Predictions of a model fitted to DFT for known or invented materials (not simulated directly).

ML-HSE06+SOC predicts that the InAlAs (In content 81.25%)/In0.25Al0.75As0.6875Sb0.3125 heterojunction, coherently strained to (001)-oriented In0.6875Al0.3125As (remark: this method failed a lab check) has an Ec(In0.25Al0.75As0.6875Sb0.3125) - Ec(In0.8125Al0.1875As) of 0.85 eV.

ML-r²SCAN gives the (151) surface of Tb2Sn3Bi in Cmmm a work function Φ of 3.84 eV.

ML-r²SCAN gives the ScPd/Si(100) interface an interface energy of 0.23 J m-2.

ML-r2SCAN+rVV10 predicts that the (0 1 0) face of ZrS3 in Cmcm (from the bulk band edges) has an IP of 6.13 eV.

ML-r²SCAN gives HfIn3Pd4AuF20 in P-1 a formation energy per atom of -2.28 eV per atom.

ML-r2SCAN+rVV10 with HSE06 band edges gives Cu(111) [Fm-3m]/CaO2(001) [I4/mmm] (remark: this method failed a lab check) a ΦBn of 3.68 eV.

ML-r²SCAN gives Re6Co21Mn2 in Fm-3m a K0 of 235 GPa.

ML-r2SCAN+U predicts that WNi3O6 in Amm2 has a valence-band hole effective mass of 2.43 m₀.

ML-r2SCAN+rVV10 gives Be(0001) on Al-ended Ti2AlC(0001) (211 MAX structure) (remark: this method failed a lab check) an ideal work of separation (W_sep) of 2.69 J m-2.

ML-r²SCAN gives Y6Si8Ge4Pt15 in I4mm a plasma energy ħω_p of 3.00 eV.

ML-r2SCAN with HSE06 band edges predicts that the RhSn2/O-terminated diamond(111) interface (remark: this method failed a lab check) has a ΦBn of 4.19 eV.

ML-r2SCAN with hybrid band edges gives a Be0.8Ti0.2O1.03N0.11/Ge stack (remark: a learned potential made the glass; this method failed a lab check) an electron barrier height of 2.10 eV.

ML-r²SCAN gives the Mo3Si/GaSb(100) interface an interface energy of 1.53 J m-2.

ML-r²SCAN predicts that Lu3ScY2Ge4 in P4_2/mnm has a plasma energy ħω_p of 1.83 eV.

ML-RPBE predicts that the (1 0 1) face of CuNbLaBaAs2 in Pm has an E_ads of CO (RPBE) of -1.92 eV.

ML-r²SCAN gives the (0 1 2) face of Ni9Mn7 in Immm a surface energy σ of 2.20 J m-2.

ML-r2SCAN+rVV10 predicts that the (3 1 2) face of Co3Fe2Li12SbTe4S8 in I-4 (from the bulk band edges) has an IP of 4.65 eV.

ML-r²SCAN gives Bi8Co16SbAs7O48 in P-1 an electron band mass of 1.68 m₀.

an ML model of the study of a defect (r2SCAN, against HSE06's band edges) gives a Sc dopant on an In site in GaInP2 in P-4m2 (remark: further charges may be stable) a defect formation energy at mid-gap under the most favorable growth conditions of 1.41 eV.

ML-r2SCAN+rVV10 gives Sr2OBr2 in P-3m1 a K0 of 27.9 GPa.

ML-r²SCAN gives Ti6GeTe2 in P-62m a G-modulus of 54 GPa.

ML-r2SCAN+rVV10 predicts that P21/m TiS3(10-1) on P42/mnm CoF2(110) (remark: this method failed a lab check) has a separation work of 0.40 J m-2.

ML-r2SCAN+rVV10 gives RaCl2 in Pmc2_1 an estimated E_gap of 5.56 eV.

ML-r²SCAN gives Be10Zn21Cd5P24 in C2/c an ε(0) of 22.9.

ML-r²SCAN gives the (1 1 0) face of RhO5P in C2/c a work function Φ of 7.14 eV.

ML-r²SCAN gives amorphous SiO2/HfO2 with an oxide layer of 75% Y and 25% Ra (remark: a learned potential made the glass; this method failed a lab check; the HfO2 is largely crystalline) a threshold-voltage change (ΔVTH) of -0.636 V.

ML-r2SCAN+rVV10 with HSE06 band edges predicts that Ag(001) on YF3(111) (β-YF3 structure) has a ΦBn of 4.05 eV.

an ML model of a dielectric-dependent hybrid+SOC predicts that Ba0.5Sr0.5Sn0.5Ti0.5O3/LaAlO3 on SrTiO3(001) (remark: this method failed a lab check) has an Ev(Ba0.5Sr0.5Sn0.5Ti0.5O3) - Ev(LaAlO3) of -0.33 eV.

ML-r2SCAN+rVV10 with HSE06 band edges predicts that Im-3m Fe(100) on P63mc CdS(10-10) (remark: this method failed a lab check) has a ΦBn of 0.24 eV.

ML-r2SCAN+rVV10 predicts that LiV3N in Pm-3m has an estimated E_gap of 0.00 eV.

ML-HSE06 predicts that BaLa6O20V4 in P-1 has an ε(0) of 16.6.

ML-r²SCAN predicts that Ta4Al2O13 in C2/c has an estimated E_gap of 3.78 eV.